Estimates for ideal, clean interfaces

crystal & theory & remark & work of separation [J/m²] \\
\hline
body-centered cubic W(110) deposited on Th(111) & ML-r²SCAN+rVV10 & - & 3.82 \\
Al(111) deposited on NiSi(011) & ML-r²SCAN+rVV10 & - & 2.21 \\
ErAs(100) deposited on GaP(100) & ML-r²SCAN+rVV10 & this method failed a lab check: work of separation & 0.98 \\
Al(001) coating on ZrO$_{2}$(210) (polar orthorhombic hafnia structure) & ML-r²SCAN+rVV10 & this method failed a lab check: a work of adhesion's change between two substrates & 1.24 \\
ZnGa$_{2}$O$_{4}$(111) deposited on MgBe$_{2}$N$_{2}$(0001) & ML-r²SCAN+rVV10 & - & 2.65 \\
Cd(10-10) deposited on HfGe$_{2}$(010) & ML-r²SCAN+rVV10 & - & 1.79 \\
RuP$_{2}$(010) deposited on Nb$_{2}$O$_{5}$(100) & ML-r²SCAN+rVV10 & - & 1.27 \\
Ir(111) on YB2(10−11) (aluminium diboride structure) & ML-r²SCAN+rVV10 & this method has passed no lab check, and failed one on pairs that react & 4.17 \\
PbS(100) deposited on GaO$_{2}$H(100) & ML-r²SCAN+rVV10 & - & 0.33 \\
TaSb$_{2}$(10-1) deposited on Sc$_{2}$C(0001) & ML-r²SCAN+rVV10 & - & 2.34 \\
NiAl(110) deposited on Y$_{2}$BiO$_{2}$(001) & ML-r²SCAN+rVV10 & - & 2.67 \\
CuScO$_{2}$(11-22) deposited on Si(110) & ML-r²SCAN+rVV10 & - & 2.03 \\
Ru(0001) deposited on MoP(10-10) & ML-r²SCAN+rVV10 & - & 4.41 \\
SrO(100) deposited on BaZrO$_{3}$(100) & ML-r²SCAN+rVV10 & - & 1.3 \\
Y(0001) coating on BaO-ended BaSnO$_{3}$(001) (cubic perovskite structure) & ML-r²SCAN+rVV10 & this method failed a lab check: a work of adhesion's change between two substrates & 1.32 \\
LaBO$_{3}$(011) deposited on MgBe$_{2}$N$_{2}$(0001) & ML-r²SCAN+rVV10 & - & 0.71 \\
Al(100) deposited on ZrSi$_{2}$(010) & ML-r²SCAN+rVV10 & - & 2.73 \\
Pt$_{3}$Si(110) deposited on Er(0001) & ML-r²SCAN+rVV10 & - & 4.53 \\
cubic CdSe(110) deposited on cubic C(100) & ML-r²SCAN+rVV10 & - & 2.01 \\
hexagonal NbN(10-12) deposited on SnO(001) & ML-r²SCAN+rVV10 & this method failed a lab check: work of separation & 1.47 \\
Pm-3m SrTiO3(110) on Fm-3m Rb2S(110) & ML-r²SCAN+rVV10 & - & 0.78 \\
NbIr$_{3}$(110) deposited on MgAl$_{2}$Se$_{4}$(0001) & ML-r²SCAN+rVV10 & this method failed a lab check: work of separation & 1.42 \\
Ta$_{2}$Se$_{3}$(10-1) deposited on AlF$_{3}$(01-12) & ML-r²SCAN+rVV10 & this method failed a lab check: work of separation & 0.27 \\
NbSb$_{2}$(20-1) deposited on Te(10-10) & ML-r²SCAN+rVV10 & this method failed a lab check: work of separation & 0.66 \\
P4/mmm FePd(001) on Fm-3m SrSe(100) & ML-r²SCAN+rVV10 & this method failed a lab check: work of separation & 1.19 \\
NdCd(100) deposited on Ta$_{2}$N(0001) & ML-r²SCAN+rVV10 & - & 3.55 \\
As(0001) deposited on Mo(110) & ML-r²SCAN+rVV10 & - & 2.1 \\
Pm-3m Sc3InN(110) on Fm-3m LaSe(100) & ML-r²SCAN+rVV10 & - & 1.31 \\
Ge(110) deposited on Sm$_{2}$O$_{2}$Te(103) & ML-r²SCAN+rVV10 & - & 0.95 \\
GeS(100) deposited on zinc-blende BN(100) & ML-r²SCAN+rVV10 & - & 2.28 \\
t-ZrO$_{2}$(001) deposited on TlAlF$_{4}$(001) & ML-r²SCAN+rVV10 & - & 0.35 \\
Sr(111) coating on TaN(10−11) (ε-TaN structure) & ML-r²SCAN+rVV10 & this method has passed no lab check, and failed one on pairs that react & 1.98 \\